Estimated by a model fitted to DFT

When the complex formed by a substitutional Re impurity at the Hf site and a substitutional Fe impurity at the Hf site (Re_{Hf}–Fe_{Hf}) in hafnium(IV) oxide [Pca2₁] is calculated with ML-DFT-HSE06, the binding energy of the complex ((Fe_{Hf}-Re_{Hf})⁻⁴ from Fe_{Hf}⁻² + Re_{Hf}⁻², energy released on pairing) is -0.33 eV.